Values estimated by a neural network (not simulated directly).

Calculations on Ca2Si4Te5S5 (space group Cm) with ML-r²SCAN+rVV10 yield a cohesive energy of 4.05 eV/atom.

Calculations on Cu2ZnGeTe4(001)/GaAs(110) with ML-r²SCAN+rVV10 yield a shortest distance across of 2.34 Å.